Estimated by a model fitted to DFT

Task: estimate the ML-estimated r²SCAN+rVV10 result for tetragonal Ba2Nb5O9(001) grown on cubic LaS(100).
Answer: ideal work of separation 2.13 J/m²

Q: What does ML-estimated r²SCAN+rVV10 give for tetragonal MoSi2(001) grown on chalcopyrite MgGeP2(110) (remark: this method failed a lab check: work of separation)?
A: The ideal work of separation is 1.65 J/m².

Task: estimate the ML-estimated r²SCAN+rVV10 result for cubic LaS(100) grown on trigonal CaMg2N2(0001) (remark: this method failed a lab check: work of separation).
Answer: ideal work of separation 0.86 J/m²

Q: What does ML-estimated r²SCAN+rVV10 give for Im-3m Cr(100) on P-3m1 Ag2F(10-10)?
A: The ideal work of separation is 2.88 J/m².

Task: estimate the ML-estimated r²SCAN+rVV10 result for tetragonal WB(001) grown on tetragonal TiAl3(001).
Answer: ideal work of separation 4.24 J/m²

Task: estimate the ML-estimated r²SCAN+rVV10 result for β-Mn-type Mo3Al2C(110) grown on tetragonal ZnSiAs2(110) (remark: this method failed a lab check: work of separation).
Answer: ideal work of separation 2.16 J/m²

Q: What does ML-estimated r²SCAN+rVV10 give for hexagonal Ru(10-10) grown on L21 Co2FeGa(100)?
A: The ideal work of separation is 5.44 J/m².

Q: What does ML-estimated r²SCAN+rVV10 give for cubic CdSe(110) grown on trigonal SrZn2P2(0001)?
A: The ideal work of separation is 0.52 J/m².

Task: estimate the ML-estimated r²SCAN+rVV10 result for hexagonal Nb2AlC(0001) grown on tetragonal Pd4Se(001).
Answer: ideal work of separation 5.1 J/m²

Task: estimate the ML-estimated r²SCAN+rVV10 result for orthorhombic AgCu2PS4(010) grown on hexagonal BaAgP(11-20).
Answer: ideal work of separation 0.82 J/m²

Task: estimate the ML-estimated r²SCAN+rVV10 result for Fddd TiSi2(001) on Im-3m Ta(100).
Answer: ideal work of separation 4.17 J/m²

Task: estimate the ML-estimated r²SCAN+rVV10 result for Pnma TiB(001) on R-3m CaCN2(11-20) (remark: this method failed a lab check: work of separation).
Answer: ideal work of separation 1.28 J/m²

Q: What does ML-estimated r²SCAN+rVV10 give for Pm-3m NdZn(111) on P-3m1 HfTe2(0001)?
A: The ideal work of separation is 1.48 J/m².

Q: What does ML-estimated r²SCAN+rVV10 give for trigonal Sc2C(0001) grown on hexagonal MgTe(10-10) (remark: this method failed a lab check: work of separation)?
A: The ideal work of separation is 1.31 J/m².

Task: estimate the ML-estimated r²SCAN+rVV10 result for CsCl-type ErMg(111) grown on tetragonal Ca4As2O(001) (remark: this method failed a lab check: work of separation).
Answer: ideal work of separation 1.25 J/m²

Q: What does ML-estimated r²SCAN+rVV10 give for trigonal La2O2Se(0001) grown on trigonal Ge2Sb2Te5(0001)?
A: The ideal work of separation is 0.48 J/m².

Q: What does ML-estimated r²SCAN+rVV10 give for defect chalcopyrite ZnAl2Se4(100) grown on tetragonal Cu2HgGeS4(001)?
A: The ideal work of separation is 0.28 J/m².

Task: estimate the ML-estimated r²SCAN+rVV10 result for TiAl(101) in contact with Si-terminated Ti3SiC2(0001) (312 MAX structure) (remark: this method has passed no lab check, and failed one on pairs that react).
Answer: ideal work of separation 3.85 J/m²

Task: estimate the ML-estimated r²SCAN+rVV10 result for Fm-3m HoTe(100) on P63/mmc WS2(0001) (remark: this method failed a lab check: work of separation).
Answer: ideal work of separation 0.57 J/m²

Q: What does ML-estimated r²SCAN+rVV10 give for R-3m KYS2(0001) on I222 Ag2BaSnS4(010)?
A: The ideal work of separation is 0.27 J/m².

Task: estimate the ML-estimated r²SCAN+rVV10 result for cubic Fe3O4(100) grown on orthorhombic KAuO2(010) (remark: this method failed a lab check: work of separation).
Answer: ideal work of separation 0.55 J/m²

Task: estimate the ML-estimated r²SCAN+rVV10 result for high-temperature BaSiO3(001) grown on orthorhombic LaOS(110).
Answer: ideal work of separation 0.67 J/m²

Q: What does ML-estimated r²SCAN+rVV10 give for C2/m Ni3Sn4(001) on P-3m1 TiTe2(0001)?
A: The ideal work of separation is 0.79 J/m².

Task: estimate the ML-estimated r²SCAN+rVV10 result for monoclinic MoO2(10-1) grown on hexagonal Ru7B3(10-10).
Answer: ideal work of separation 2.32 J/m²

Task: estimate the ML-estimated r²SCAN+rVV10 result for P63/mmc Ta3AlC2(0001) on P4/nmm CuMnAs(001).
Answer: ideal work of separation 4.32 J/m²

Task: estimate the ML-estimated r²SCAN+rVV10 result for cubic TiN(100) grown on rhombohedral KDyS2(10-14) (remark: this method failed a lab check: work of separation).
Answer: ideal work of separation 0.69 J/m²

Task: estimate the ML-estimated r²SCAN+rVV10 result for hexagonal Ti(0001) grown on cubic ZnFe2O4(111) (remark: this method failed a lab check: work of separation).
Answer: ideal work of separation 4.3 J/m²

Task: estimate the ML-estimated r²SCAN+rVV10 result for rhombohedral Ga2O3(10-11) grown on trirutile-type Bi2MgO6(100).
Answer: ideal work of separation 1.36 J/m²

Q: What does ML-estimated r²SCAN+rVV10 give for P-421c Pd4S(100) on Pnma CaTiO3(001) (remark: this method failed a lab check: work of separation)?
A: The ideal work of separation is 1.19 J/m².

Q: What does ML-estimated r²SCAN+rVV10 give for I4/mmm Y2BiO2(001) on Pnma LaScO3(100) (remark: this method failed a lab check: work of separation)?
A: The ideal work of separation is 1.39 J/m².

Task: estimate the ML-estimated r²SCAN+rVV10 result for B2 PrCd(100) grown on trigonal SiTe2(01-11).
Answer: ideal work of separation 2.46 J/m²

Task: estimate the ML-estimated r²SCAN+rVV10 result for tetragonal Nb4N5(001) grown on cubic RbCl(110) (remark: this method failed a lab check: work of separation).
Answer: ideal work of separation 0.58 J/m²